Surrogate-model predictions for materials that may not exist (not calculations):

formula & space group & case & theory & remark & (+/0) level relative to the valence band maximum [eV] \\
\hline
Tb$_{3}$ONSe$_{2}$ & C2/m & fluorine atom occupying an oxygen lattice site (FO) & ML-DD-RSH-CAM & further charges may be stable; 4f levels left out & 3.3 \\
yttria (Y$_{2}$O$_{3}$) & P$\bar{3}$m1 & zirconium atom occupying an yttrium lattice site (ZrY) & ML-HSE06 & further charges may be stable & 5.0 \\
TiO$_{2}$(CO$_{2}$) & P$\bar{1}$ & nitrogen atom occupying an oxygen lattice site (NO) & ML-HSE06 & further charges may be stable & 1.2 \\
MgCdSe2 & P-4m2 & Er on Cd's site & ML-r2SCAN+rVV10 with HSE06 band edges & further charges may be stable; 4f levels left out & 2.5 \\
ordered InTe$_{0.5}$Se$_{2.5}$ & P2$_{1}$2$_{1}$2 & antisite tellurium on the indium sublattice (TeIn) & ML-HSE06 & further charges may be stable & 0.9 \\
lutetium niobate (LuNbO$_{4}$) & P2/c & chlorine atom occupying an oxygen lattice site (ClO) & ML-r2SCAN with HSE06 band edges & further charges may be stable & 3.9 \\
BaAl$_{4}$O$_{7}$ & Pnma & europium atom occupying a barium lattice site (EuBa) & ML-HSE06 & further charges may be stable & 2.2 \\
ordered Ba$_{0.75}$Sr$_{2.25}$Gd$_{2}$O$_{6}$ & P2$_{1}$ & chlorine atom occupying an oxygen lattice site (ClO) & ML-r2SCAN with HSE06 band edges & further charges may be stable & 4.4 \\
ordered Hg$_{0.25}$Cd$_{0.75}$S & P$\bar{4}$3m & hydrogen interstitial ($\mathrm{H_{i}}$) & ML-DD-RSH-CAM & further charges may be stable & 2.1 \\
CaZn$_{2}$Sb$_{2}$ & P$\bar{3}$m1 & lanthanum atom occupying a zinc lattice site (LaZn) & ML-DD-RSH-CAM & further charges may be stable & 0.5 \\
Zn$_{2}$PbO$_{4}$ & I$\bar{4}$2d & mercury atom occupying a lead lattice site (HgPb) & ML-DD-RSH-CAM & further charges may be stable & 1.3 \\
Bi$_{2}$Si$_{3}$O$_{9}$ & P6$_{3}$/m & vanadium atom occupying a bismuth lattice site & ML-r2SCAN with HSE06 band edges & further charges may be stable & 1.9 \\
Ag$_{2}$CdSnSe$_{4}$ & I$\bar{4}$2m & strontium atom occupying a silver lattice site (SrAg) & ML-HSE06 & further charges may be stable & 0.7 \\
ordered Ga$_{0.75}$Al$_{0.25}$As & P2/m & antisite arsenic on the aluminum sublattice (AsAl) & ML-HSE06 & further charges may be stable & 0.8 \\
KNaTe & Pnma & fluorine atom occupying a tellurium lattice site (FTe) & ML-HSE06 & further charges may be stable & 2.2 \\
CdBe$_{2}$Se$_{3}$ & Fdd2 & iron atom occupying a cadmium lattice site (FeCd) & ML-r2SCAN with HSE06 band edges & further charges may be stable & 0.6 \\